At the ML-r2SCAN+rVV10 level, Gd(SH)S in R-3m shows an electron effective mass m* of 1.52 mₑ. At the ML-DFT (r2SCAN) level, Na3LaU2N6 (sodium lanthanum uranium nitride) in C2/m shows an electron effective mass m* of 7.4 mₑ. At the ML-r2SCAN+U level, Mn3PaO6 (manganese protactinium oxide) in P1 shows an electron effective mass m* of 4.5 mₑ. At the ML-DFT (r2SCAN) level, Ba4LaV3O12 (barium lanthanum vanadium oxide) in C2/m shows an electron effective mass m* of 3.9 mₑ. At the ML-DFT (r2SCAN) level, Li2SO4·H2O in P2_1 shows an electron effective mass m* of 0.60 mₑ. At the ML-DFT (r2SCAN) level, Rb3InP2O8 in C2 shows an electron effective mass m* of 0.56 mₑ. At the ML-r2SCAN+rVV10 level, H3BC3 in Cmce shows an electron effective mass m* of 1.24 mₑ. At the ML-r2SCAN+rVV10 level, C6H9CdF2N3S in P-1 shows an electron effective mass m* of 4.5 mₑ. At the ML-r2SCAN+rVV10 level, stannane in C2/c shows an electron effective mass m* of 0.69 mₑ. According to ML-DFT (r2SCAN), Y16Sc6Tl3Se16F36 in P-6 has an electron effective mass m* of 2.47 mₑ. At the ML-DFT (r2SCAN) level, KHg(SCN)3 in P2_1/m shows an electron effective mass m* of 1.22 mₑ. At the ML-HSE06 with spin-orbit coupling where it matters, over all directions level, ZnBeC2N4 in Pmn2_1 shows an electron effective mass m* of 0.91 mₑ. At the ML-r2SCAN+rVV10 level, NaPaO2F2 in Cmcm shows an electron effective mass m* of 16.7 mₑ. At the ML-r2SCAN, without spin-orbit coupling, over all directions level, YAl4Ga2Sb2As5 in C2/m shows an electron effective mass m* of 0.30 mₑ. According to ML-r2SCAN+rVV10, Al2HfSe5 (aluminum hafnium selenide) in P2_1/m has an electron effective mass m* of 0.64 mₑ. According to ML-r2SCAN+U, Fe20TiO32 (iron titanium oxide) in P222_1 has an electron effective mass m* of 4.4 mₑ. At the ML-DFT (r2SCAN) level, NaTl2Ga3F12 (sodium thallium gallium fluoride) in R-3m shows an electron effective mass m* of 1.20 mₑ. At the ML-r2SCAN+rVV10 level, NpAg15Ru7Br47 (neptunium silver ruthenium bromide) in Cc shows an electron effective mass m* of 11.7 mₑ. According to ML-r2SCAN+rVV10, NaEu3AlAs2P2S14 in P2_1/c has an electron effective mass m* of 2.47 mₑ. At the ML-DFT (r2SCAN) level, lithium phosphate in I-42m shows an electron effective mass m* of 0.60 mₑ. At the ML-r2SCAN+rVV10 level, indium oxyfluoride in C2/m shows an electron effective mass m* of 0.33 mₑ. At the ML-r2SCAN+U level, Ni2SiO5 in C2/m shows an electron effective mass m* of 3.4 mₑ. At the ML-r2SCAN+rVV10, without spin-orbit coupling, over all directions level, SrCdS2 (strontium cadmium sulfide) in P-4m2 shows an electron effective mass m* of 0.28 mₑ. At the ML-r2SCAN+rVV10 level, K2HgI3Cl in P-1 shows an electron effective mass m* of 0.60 mₑ.